Machine-learning estimates, not calculations

[surrogate HSE06] cuprite Cu2O, interstitial Co diffusion, charge state +1: migration barrier = 0.62 eV
[ML-estimated r2SCAN] zinc-blende GaP, vacancy-assisted diffusion of substitutional Sr on Ga sites, charge state -4: migration barrier = 2.38 eV
[surrogate r2SCAN] wurtzite AlN, interstitial Ge diffusion, charge state +2: migration barrier = 1.04 eV
[estimated r2SCAN] TiO2 (I41/amd), Co migration by the interstitial mechanism, anatase, charge +2: migration barrier = 0.71 eV
[ML-HSE06] bixbyite Sc2O3, interstitial S diffusion, charge state -2: migration barrier = 1.83 eV
[ML-predicted HSE06] diamond-cubic Si, interstitial As diffusion, charge state 0: migration barrier = 0.3 eV
[estimated r2SCAN] GeO2 (P3121), Pd migration by the interstitial mechanism, α-quartz, charge +1: migration barrier = 0.49 eV
[ML-r2SCAN] Y3Al5O12 (Ia-3d), Zr migration by the interstitial mechanism, garnet, charge +4: migration barrier = 1.52 eV
[ML-estimated r2SCAN] rock-salt TiC, vacancy-assisted diffusion of substitutional Cu on C sites: migration barrier = 4.09 eV
[ML-r2SCAN] rock-salt MgO, interstitial Cl diffusion, charge state +1: migration barrier = 1.16 eV
[surrogate r2SCAN] zinc-blende ZnS, interstitial Co diffusion, charge state +1: migration barrier = 0.62 eV
[ML-estimated r2SCAN] ZnSe (F-43m), Si migration by the vacancy mechanism, zinc-blende, on Zn's site, paired with a vacancy of Zn, charge 0: migration barrier = 1.9 eV
[surrogate HSE06] SnO (P4/nmm), Mo migration by the interstitial mechanism, tetragonal, charge +2: migration barrier = 0.99 eV
[ML-predicted HSE06] SnO2 (P42/mnm), As migration by the interstitial mechanism, rutile, charge +1: migration barrier = 0.62 eV
[estimated r2SCAN] monoclinic ZrO2, vacancy-assisted diffusion of substitutional S on O sites, charge state -2: migration barrier = 2.99 eV
[surrogate r2SCAN] bixbyite Y2O3, interstitial Lu diffusion, charge state +3: migration barrier = 1.94 eV
[ML-predicted r2SCAN] monoclinic HfO2, vacancy-assisted diffusion of substitutional P on O sites, charge state +1: migration barrier = 2.5 eV
[ML-estimated r2SCAN] zinc-blende BAs, vacancy-assisted diffusion of substitutional Y on B sites, charge state -3: migration barrier = 3.85 eV
[ML-predicted r2SCAN] Co (P63/mmc), Sr migration by the vacancy mechanism, hcp, on Co's site, paired with a vacancy of Co: migration barrier = 1.45 eV
[surrogate r2SCAN] diamond-cubic C, interstitial Ag diffusion, charge state +1: migration barrier = 2.48 eV
[surrogate r2SCAN] zinc-blende GaAs, interstitial Pd diffusion, charge state +2: migration barrier = 0.66 eV
[estimated r2SCAN] fluorite-type CaF2, vacancy-assisted diffusion of substitutional Nb on Ca sites, charge state +1: migration barrier = 2.95 eV
[ML-estimated r2SCAN] wurtzite ZnO, interstitial Ru diffusion, charge state +1: migration barrier = 0.91 eV
[ML-HSE06] β-Ga2O3, interstitial Si diffusion, charge state +2: migration barrier = 1.06 eV